RbSb₂ [C2/m], Te dopant on a Sb site by ML-HSE06 (remark: further charges may be stable) => ε(+/0) − E_v 0.37 eV
Mg6Se5S [C2/m], P on S's site by ML-DD-RSH-CAM (remark: further charges may be stable) => ε(+/0) − E_v 0.64 eV
Ba₂O₃Sr [Immm], Li dopant on a Sr site by ML-DD-RSH-CAM (remark: further charges may be stable) => ε(+/0) − E_v 1.16 eV
Ba₂Sn [Pnma], C dopant on a Sn site by ML-r2SCAN with HSE06 band edges (remark: further charges may be stable) => ε(+/0) − E_v 0.18 eV
CuAlCl4 [P-42c], Y on Al's site by ML-DD-RSH-CAM (remark: further charges may be stable) => ε(+/0) − E_v 2.02 eV
polar orthorhombic HfO₂ [Pca2₁], Ta dopant on a Hf site by ML-HSE06 (remark: further charges may be stable) => ε(+/0) − E_v 4.66 eV
Bi₂₅GaO₃₉ [P1], Cl dopant on an O site by ML-HSE06 (remark: further charges may be stable) => ε(+/0) − E_v 3.06 eV
InO₄PbSb [Cm], F dopant on an O site by ML-r2SCAN+rVV10 with HSE06 band edges (remark: further charges may be stable) => ε(+/0) − E_v 2.64 eV
O₄TaTl [C2/c], Co dopant on a Ta site by ML-r2SCAN with HSE06 band edges (remark: further charges may be stable) => ε(+/0) − E_v 0.90 eV
Be₂P₄SiSn [I4̄], Si vacancy by ML-HSE06 (remark: further charges may be stable) => ε(+/0) − E_v 0.42 eV
Rb2LiBS3 [C2], Rb vacancy by ML-r2SCAN+rVV10 with HSE06 band edges (remark: further charges may be stable) => ε(+/0) − E_v 0.55 eV
BeNa₂S₄Si [I4̄], Be self-interstitial by ML-r2SCAN+rVV10 with HSE06 band edges (remark: further charges may be stable) => ε(+/0) − E_v 2.83 eV
HgLuNbO₆ [P3m1], Nb self-interstitial by ML-DD-RSH-CAM (remark: further charges may be stable) => ε(+/0) − E_v 2.92 eV
zinc-blende MgTe, F dopant on a Te site by ML-r2SCAN+rVV10 with HSE06 band edges (remark: further charges may be stable) => ε(+/0) − E_v 2.34 eV
N₂O₃Ti₃ [Cmcm], C dopant on an O site by ML-r2SCAN with HSE06 band edges (remark: further charges may be stable) => ε(+/0) − E_v 1.65 eV
Cs₄H₁₀Mg₃ [Cmce], Sc dopant on a Mg site by ML-r2SCAN with HSE06 band edges (remark: further charges may be stable) => ε(+/0) − E_v 2.97 eV
Ca₂Nb₂O₇ [Imma], Nb self-interstitial by ML-r2SCAN with HSE06 band edges (remark: further charges may be stable) => ε(+/0) − E_v 3.69 eV
BeO₄Zn₃ [Pmn2₁], Cl dopant on a Be site by ML-DD-RSH-CAM (remark: further charges may be stable) => ε(+/0) − E_v 3.11 eV
SrSi7N10 [Pc], interstitial Si by ML-DD-RSH-CAM (remark: further charges may be stable) => ε(+/0) − E_v 4.27 eV
GeMgP₂ [I4̄2d], P-on-Ge antisite by ML-HSE06 (remark: further charges may be stable) => ε(+/0) − E_v 1.85 eV
C₂CaN₂S₂ [C2/c], N vacancy by ML-DD-RSH-CAM (remark: further charges may be stable) => ε(+/0) − E_v 2.83 eV
Ag₂CaSe₄Si [I222], Sr dopant on an Ag site by ML-r2SCAN+rVV10 with HSE06 band edges (remark: further charges may be stable) => ε(+/0) − E_v 0.75 eV
Ag₂Ga₂Se₃Te [C2], Si dopant on a Ga site by ML-DD-RSH-CAM (remark: further charges may be stable) => ε(+/0) − E_v 1.70 eV
BaMgNa₂O₇P₂S [P3̄], Mg vacancy by ML-HSE06 (remark: further charges may be stable) => ε(+/0) − E_v 0.44 eV
Hg3BeTe4 [I-42m], Te on Hg's site by ML-HSE06 (remark: further charges may be stable) => ε(+/0) − E_v 0.21 eV
O₃Sc₂ [Ia3̄], N dopant on an O site by ML-HSE06 (remark: further charges may be stable) => ε(+/0) − E_v 1.86 eV
CdTe [P6₄22], H dopant on a Te site by ML-r2SCAN+rVV10 with HSE06 band edges (remark: further charges may be stable) => ε(+/0) − E_v 0.84 eV
Ba₂S₄Si [Pnma], Si-on-S antisite by ML-r2SCAN with HSE06 band edges (remark: further charges may be stable) => ε(+/0) − E_v 1.86 eV
As₂Cd [I4₁22], Li dopant on an As site by ML-r2SCAN+rVV10 with HSE06 band edges (remark: further charges may be stable) => ε(+/0) − E_v 0.58 eV
BaO₁₀Si₃Y₂ [P1̄], Cl dopant on an O site by ML-HSE06 (remark: further charges may be stable) => ε(+/0) − E_v 5.31 eV
AgCu₂PSe₄ [I4̄2m], Mg dopant on a Cu site by ML-r2SCAN with HSE06 band edges (remark: further charges may be stable) => ε(+/0) − E_v 1.26 eV
InVO4 [Cmcm], Y on In's site by ML-DD-RSH-CAM (remark: further charges may be stable) => ε(+/0) − E_v 1.26 eV